# Neural-network predictions

ML-r2SCAN+rVV10 run on CaCl2(H2O)2 in bilayer form (remark: this method failed a lab check) finished: work of separation = 0.410 J/m²
ML-r2SCAN run on orthorhombic Ba4AlIr2O10 (#36), (110) surface finished: surface energy = 0.79 J/m2
ML-r2SCAN+rVV10 run on trigonal NaKSc2O4 (#164) finished: mean electron mass = 1.23 m_e
ML-r2SCAN+rVV10 run on GaP(110) (F-43m) on ScNbO4(010) (P2/c) (remark: this method failed a lab check) finished: work of separation = 0.60 J/m²
ML-r2SCAN run on tetragonal Sr4PtTl3 (#123), neutral Tl-site vacancy (V_Tl), Tl-rich conditions finished: defect formation energy = 0.90 eV
ML-r2SCAN run on Cr3Si on Ga2AsSb(110) finished: interface energy = 1.99 J/m²
ML-r2SCAN run on hexagonal Sr4Sc2P9Pt3 (#186) finished: estimated band gap = 0.00 eV
ML-HSE06 + spin-orbit coupling run on Hg0.0625Zn0.625Cd0.3125S–InGaAs (25% In) heterointerface grown on GaAs(001) (remark: this method failed a lab check) finished: electron barrier from the first layer into the second = -0.06 eV
ML-r2SCAN+rVV10 run on monoclinic Ba2YS3 (#12) (remark: without LO-TO splitting) finished: top optical phonon = 258 cm-1
ML-r2SCAN+rVV10 run on monoclinic Tl2PuBiTe4 (#14) finished: mean electron mass = 2.20 m_e
an ML model of a learned potential run on SiSrON glass (30.7 at.% Si, 7.2 at.% Sr, 49.1 at.% O and 13 at.% N) finished: density = 2.90 g/cm³
ML-RPBE run on hexagonal NaNi2SbAs2 (#194), (20-21) surface finished: adsorption energy of CH3 by RPBE = 0.98 eV